## amorphous Ti59Nb33Ge5La3 oxide
ML-r2SCAN+rVV10 results
remark: a learned potential made the glass
formation energy relative to the pure elements: -3.08 eV per atom

## RhYSe$_{3}$ (C2/c)
ML-r2SCAN meta-GGA results
formation energy from the elements: -1.23 eV per atom